Predictions of a model fitted to DFT for materials that may not exist

ML-r2SCAN+rVV10 predicts that the (114) facet of ordered Cd0.5Zn0.5BAs2 [I-42m] has a surface energy of 0.78 J/m2.
ML-r2SCAN+D4 predicts that the (100) facet of C1 S3 Se2 Y6 [C2/m] has a surface energy of 0.80 J/m2.
ML-r2SCAN+rVV10 predicts that the (0001) facet of Bi2 Ga1 Se4 [R-3m] has a surface energy of 0.15 J/m2.
ML-DFT (r2SCAN) gives the (01-12) facet of Ce1 Na1 Se2 [R-3m] a surface energy of 0.47 J/m2.
ML-DFT (r2SCAN) gives the (100) surface of Li3Y2Ga4IrAu6 [P-4m2] a surface energy of 1.01 J/m2.
ML-DFT (r2SCAN) gives the (131) facet of Ag1 Bi1 Pt1 S2 [Cmc2_1] a surface energy of 0.50 J/m2.
ML-DFT (r2SCAN) gives the (211) facet of Hf3 Nb1 [P4/mcc] a surface energy of 1.92 J/m2.
ML-DFT (r2SCAN) gives the (023) surface of BaAuBi2 [Cmcm] a surface energy of 0.41 J/m2.